Estimates only: a machine-learned model predicted what each named method would give, and no value below is a calculation or measurement. Some random noise has been added.

The ML-HSE06 hybrid DFT result for the complex binding energy for neutral pair from neutral constituents (isolated defects minus complex) of Sb on O's site next to interstitial Ni in hexagonal La2O3 (P-3m1) is 3.55 eV.
In the ML-HSE06 hybrid DFT description of N on As's site next to interstitial Au in cubic BAs (F-43m), the binding energy (positive if they attract) (between neutral defects) is about 2.8 eV.
Using ML-HSE06 hybrid DFT, we find that the binding energy (positive means attraction) for neutral pair from neutral constituents for the Zn interstitial paired with the vanadium interstitial in magnesia (Fm-3m, cubic) is about 3.9 eV.
Note on the N(O)-Ta(Sn) associate in rutile SnO2: association energy for neutral defects (energy released on pairing) with ML-HSE06 hybrid DFT is 2.26 eV.
ML-HSE06 hybrid DFT | the Fᵢ–C(Al) complex in rhombohedral LaAlO₃ (R3̄c) | complex binding energy (neutral defects, isolated defects minus complex) | 4.9 eV
[ML-HSE06 hybrid DFT] The binding energy (positive if they attract) (between neutral defects) for a defect pair of interstitial Mn and interstitial Na in α-SnO (P4/nmm) is -0.3 eV.
For a Ni–Br defect pair (Ni_i–Br_O) in MgO, the pair binding energy (neutral pair from neutral constituents, positive means attraction) at the ML-HSE06 hybrid DFT level of theory is about 0.29 eV.
System: Sn on Zn's site next to interstitial Co in InGaZnO4 (P2/m, an ordered alloy); functional: ML-HSE06 hybrid DFT; binding energy (positive if they attract) (between neutral defects): -0.49 eV.
The ML-HSE06 hybrid DFT prediction for the E_b (positive if bound) for neutral defects of the Ga–H complex (Ga_Al–H_As) in zinc-blende aluminum arsenide is about 0.8 eV.
The ML-HSE06 hybrid DFT prediction for the binding energy Eb (positive means attraction) for neutral defects of the Sc–Cu complex (Sc_i–Cu_i) in 4H-SiC is 1.50 eV.
With ML-HSE06 hybrid DFT, the binding energy (positive if they attract) (between neutral defects) for N on O's site next to Sr on Zn's site in wurtzite ZnO (P63mc) is 0.2 eV.
Evaluating the association energy for neutral defects (positive if bound) for the Ag(i)–H(i) center in CuAu-I ordered InGaAs2 (atomically ordered alloy) with ML-HSE06 hybrid DFT gives 0.95 eV.
Method: ML-HSE06 hybrid DFT; property: binding energy (neutral pair from neutral constituents, > 0 is attractive); structure: Bi on Mg's site next to interstitial Hf in MgO (Fm-3m); value: 4.5 eV.
In ML-HSE06 hybrid DFT, the binding energy E<sub>b</sub> (neutral defects, isolated defects minus complex) associated with the complex formed by a substitutional carbon impurity at the arsenic site and interstitial hafnium in zinc-blende AlAs (F-43m, no. 216) is about 2.3 eV.
Estimated binding energy of the complex (neutral defects, isolated defects minus complex) for a complex of an Al interstitial defect and a Na-for-Ca substitution in CaF2 (Fm-3m) (ML-HSE06 hybrid DFT): 8.5 eV.
